Estimates, from a fitted model

Columns: ML-estimated elastic constant C12 [GPa]; ML-estimated formation enthalpy [eV/atom]
CeRu2Sn2: 79, -0.52
beryllium diboride (BeB2): 56, -0.18
Ge4BPt6: 148, -0.36
BaMg0.7I0.3O3: 73, -2.5
Ge0.8Sn0.2: 36.2, 0.02
Zn2Si: 47.4, -0.06
silicon mononitride (SiN): 89, -1.2
YbFe10V2: 73, -0.06
hexagonal Al2Fe (#194): 50.0, -0.29
cubic MoTePd (#229): 64, -0.25
cubic Gd3Al4Ni4 (#217): 59, -0.56
Eu2Cd2SiGe: 25.9, -0.57
Rb2Al3B6CoO16: 60, -2.7
YAs3: 42.2, -0.77
Y5Ir3: 76, -0.72
hexagonal Mg0.97Pb0.03 (#194): 24.0, -0.02